ML estimates for real and hypothetical materials.

[ML-r²SCAN+rVV10] Cu3Au(111) on SiC(10−10) (4H structure) (remark: this method failed a lab check): work of separation (WoS) = 2.73 J m-2
[ML-r²SCAN+rVV10] film of Ni(111) on BaO-terminated BaSnO3(001) (cubic perovskite structure) (remark: this method failed a lab check): work of separation (WoS) = 0.88 J m-2
[ML-r²SCAN+rVV10] film of Re(0001) on Nb2C(01−11) (anti-CdI2 structure) (remark: this method failed a lab check): work of separation (WoS) = 4.60 J m-2
[ML-r²SCAN+rVV10] film of Mo(110) on RuO2(100) (rutile structure) (remark: this method failed a lab check): work of separation (WoS) = 4.48 J m-2